Approximate values from a learned model for possibly hypothetical materials.

C₁₀H₁₉Cl₂N₅O₂ (P2₁, #4) by ML-r²SCAN -> electronic permittivity by r2SCAN 2.56
Mo₅Ca₉N₁₄ (Cmm2, #35) by ML-HSE06 -> electronic permittivity 6.41
AlZnAsS (R3m, #160), Zn-site Li (Li(Zn)), growth conditions most conducive to defect formation by ML-r2SCAN with HSE06 band edges (remark: further charges may be stable) -> formation energy with Fermi level in mid gap 0.25 eV
amorphous B70H26N4 at 1.470 g/cm³ by ML-r2SCAN+rVV10 (remark: a learned potential made the glass) -> Young's modulus 86 GPa